Surrogate-model predictions for known or invented materials (not calculations)

the Ti₅Si₃/O-terminated diamond(111) interface was studied in ML-r2SCAN with HSE06 band edges (remark: this method failed a lab check), where its hole barrier equals 2.12 eV.
Within ML-r2SCAN+SOC, monoclinic Rb₃ScO₃ (No. 11) is found to have a conduction spin splitting coefficient α of 0.0000 eV Å.
trigonal La₃Zn₃Ge₂AsSe₁₄ (No. 150) was studied in ML-DFT (r2SCAN), where its estimated gap slope with log volume equals 0.69 eV.
tetragonal LaPd₉Ge₂ (No. 123) was studied in ML-DFT (r2SCAN), where its interband ε2 (2 eV) equals 27.8.